Machine-learning estimates, not calculations

R-3 La4Ti3O12(10-14) on I41/a SrWO4(001) / surrogate r2SCAN+rVV10 / work of separation (WoS) 1 J/m²
bcc Na(110) grown on monoclinic LuNbO₄(010) / surrogate r2SCAN+rVV10 (remark: this method failed a lab check: work of separation) / work of separation (WoS) 0.7 J/m²
cubic SiGe(110) grown on orthorhombic Bi₂SiO₅(110) / surrogate r2SCAN+rVV10 / work of separation (WoS) 1.5 J/m²
cubic Cs₂TeCl₆(110) grown on orthorhombic ScAlO₃(001) / surrogate r2SCAN+rVV10 / work of separation (WoS) 0.4 J/m²
C-ended Ti₃AlC(111)–Li(110) interface / surrogate r2SCAN+rVV10 (remark: this method has passed no lab check, and failed one on pairs that react) / interfacial cleavage energy 2.4 J/m²
tetragonal TeO₂(110) grown on rhombohedral RbErO₂(101̄4) / surrogate r2SCAN+rVV10 / work of separation (WoS) 1.2 J/m²
Pm-3m Ni3Ge(110) on Fm-3m VN(100) / surrogate r2SCAN+rVV10 / work of separation (WoS) 3 J/m²
fcc Pd(111) grown on rock-salt GdSb(100) / surrogate r2SCAN+rVV10 / work of separation (WoS) 3.1 J/m²
cubic Rb₂Se(111) grown on orthorhombic Li₂PdO₂(011) / surrogate r2SCAN+rVV10 / work of separation (WoS) 0.5 J/m²
body-centered tetragonal In(110) grown on cubic CaSe(100) / surrogate r2SCAN+rVV10 (remark: this method failed a lab check: work of separation) / work of separation (WoS) 0.4 J/m²
L12 Ni₃Si(111) grown on cubic BAs(110) / surrogate r2SCAN+rVV10 (remark: this method failed a lab check: work of separation) / work of separation (WoS) 2.3 J/m²